Estimated by a model fitted to DFT

compound	space group	case	theory	result
monoclinic gallium sesquioxide	-	sulfur-phosphorus pair (S_O–P_Ga)	ML-HSE06	binding energy (positive if they attract) (Fermi level at the conduction band's bottom) 0.33 eV
monoclinic hafnium(IV) oxide	-	vacancy-boron pair (V_O–B_Hf)	ML-HSE06	binding energy (positive if they attract) (B_Hf(-1) + v_O(+2) → B_Hf–v_O(+1)) 1.83 eV
2H-tungsten(IV) selenide	-	oxygen-iodine pair (O_i–I_Se)	surrogate HSE06	binding energy (positive if they attract) (I_Se(+1) + O_i(-2) → I_Se–O_i(-1)) 0.93 eV
zinc monoxide	-	vacancy-niobium pair (V_O–Nb_Zn)	surrogate HSE06	binding energy (positive if they attract) (Nb_Zn(+3) + v_O(0) → Nb_Zn–v_O(+3)) 0 eV
wurtzite beryllium monoxide	-	lanthanum-indium pair (La_Be–In_Be)	estimated HSE06	binding energy (positive if they attract) (In_Be(+1) + La_Be(+1) → In_Be–La_Be(+2)) -0.58 eV
alpha-quartz germanium(IV) oxide	-	zirconium-strontium pair (Zr_Ge–Sr_Ge)	ML-HSE06	binding energy (positive if they attract) (Sr_Ge(+1) + Zr_Ge(0) → Sr_Ge–Zr_Ge(+1)) 0.76 eV
β-trisilicon tetranitride	-	beryllium-tellurium pair (Be_i–Te_N)	ML-predicted HSE06	binding energy (positive if they attract) (Te_N(+1) + Be_i(+2) → Te_N–Be_i(+3)) -0.96 eV
diamond (carbon)	-	chlorine-phosphorus pair (Cl_i–P_C)	ML-predicted HSE06	binding energy (positive if they attract) (P_C(+1) + Cl_i(+1) → P_C–Cl_i(+2)) -1.18 eV
2H-moly disulfide	No. 194	carbon-arsenic pair (C_S–As_S)	surrogate HSE06	binding energy (positive if they attract) (between neutral defects) 0.88 eV
cubic ceric oxide	-	potassium-gallium pair (K_i–Ga_Ce)	ML-estimated HSE06	binding energy (positive if they attract) (Ga_Ce(-1) + K_i(+1) → Ga_Ce–K_i(0)) 0.78 eV
germanium	-	oxygen-rhenium pair (O_i–Re_Ge)	estimated HSE06	binding energy (positive if they attract) (Re_Ge(+1) + O_i(0) → Re_Ge–O_i(+1)) 0.46 eV
elemental silicon	-	palladium-boron pair (Pd_Si–B_Si)	ML-HSE06	binding energy (positive if they attract) (B_Si(-1) + Pd_Si(+1) → B_Si–Pd_Si(0)) 0.45 eV
indium gallium zinc oxide	No. 10	iron-barium pair (Fe_Zn–Ba_In), long-range-ordered alloy	ML-HSE06	binding energy (positive if they attract) (Ba_In(-1) + Fe_Zn(0) → Ba_In–Fe_Zn(-1)) 0.05 eV
gallium mononitride	-	phosphorus-hafnium pair (P_N–Hf_Ga)	ML-estimated HSE06	binding energy (positive if they attract) (Hf_Ga(+1) + P_N(0) → Hf_Ga–P_N(+1)) -0.22 eV
α-quartz silicon(IV) oxide	No. 154	hydrogen-phosphorus pair (H_i–P_Si)	ML-HSE06	binding energy (positive if they attract) (P_Si(+1) + H_i(+1) → P_Si–H_i(+2)) -1.18 eV
zinc-blende Si0.5Ge0.5	-	oxygen-bismuth pair (O_Si–Bi_Si), long-range-ordered alloy	ML-estimated HSE06	binding energy (positive if they attract) (Bi_Si(+1) + O_Si(-2) → Bi_Si–O_Si(-1)) 1.21 eV
bixbyite In2O3	Ia-3	S on O's site next to interstitial F	surrogate HSE06	binding energy (positive if they attract) (S_O(+4) + F_i(-1) → S_O–F_i(+3)) 1.78 eV
aluminium nitride	-	vacancy-bromine pair (V_Al–Br_N)	estimated HSE06	binding energy (positive if they attract) (between neutral defects) 8.72 eV
4H-carborundum	-	manganese-chlorine pair (Mn_i–Cl_C)	estimated HSE06	binding energy (positive if they attract) (Cl_C(+1) + Mn_i(0) → Cl_C–Mn_i(+1)) 1.24 eV
alpha-aluminum(III) oxide	-	indium-fluorine pair (In_Al–F_O)	ML-HSE06	binding energy (positive if they attract) (F_O(-1) + In_Al(-2) → F_O–In_Al(-3)) 2.14 eV
hexagonal lanthanum sesquioxide	-	vacancy-magnesium pair (V_O–Mg_La)	ML-predicted HSE06	binding energy (positive if they attract) (Mg_La(-1) + v_O(+1) → Mg_La–v_O(0)) 0.37 eV
rutile tin(IV) oxide	-	chromium-calcium pair (Cr_i–Ca_Sn)	ML-predicted HSE06	binding energy (positive if they attract) (between neutral defects) 5.47 eV
monoclinic ZrO2	P21/c	Ba on Zr's site next to In on Zr's site	ML-estimated HSE06	binding energy (positive if they attract) (between neutral defects) 1.06 eV
ordered Hf0.5Zr0.5O2	No. 7	sodium-lanthanum pair (Na_Zr–La_Zr), long-range-ordered alloy	estimated HSE06	binding energy (positive if they attract) (La_Zr(0) + Na_Zr(0) → La_Zr–Na_Zr(0)) 0.81 eV
indium monophosphide	-	niobium-magnesium pair (Nb_In–Mg_In)	ML-HSE06	binding energy (positive if they attract) (Mg_In(-1) + Nb_In(+1) → Mg_In–Nb_In(0)) 0.31 eV
hafnon (hafnium(IV) silicate)	-	titanium-nitrogen pair (Ti_Si–N_O)	estimated HSE06	binding energy (positive if they attract) (Fermi level at mid-gap) 0.18 eV
2H-tungsten(IV) sulfide	No. 194	cobalt-chlorine pair (Co_i–Cl_S)	ML-predicted HSE06	binding energy (positive if they attract) (Cl_S(+1) + Co_i(+1) → Cl_S–Co_i(+2)) -0.51 eV
h-BN	P63/mmc	Ca on B's site next to interstitial F	surrogate HSE06	binding energy (positive if they attract) (Ca_B(+1) + F_i(-1) → Ca_B–F_i(0)) 3.1 eV
cubic BAs	F-43m	Sr on B's site next to a vacancy of B	ML-estimated HSE06	binding energy (positive if they attract) (Sr_B(-1) + v_B(-2) → Sr_B–v_B(-3)) 0.67 eV
cuprite red copper oxide	-	germanium-copper pair (Ge_Cu–Cu_O)	ML-HSE06	binding energy (positive if they attract) (Fermi level at mid-gap) 0.97 eV
gallium monophosphide	-	boron-aluminum pair (B_Ga–Al_Ga)	ML-estimated HSE06	binding energy (positive if they attract) (Al_Ga(0) + B_Ga(0) → Al_Ga–B_Ga(0)) 0 eV
cadmium(II) telluride	-	indium-iodine pair (In_Cd–I_Te)	ML-predicted HSE06	binding energy (positive if they attract) (I_Te(+1) + In_Cd(+1) + 2 e⁻ → I_Te–In_Cd(0)) -0.05 eV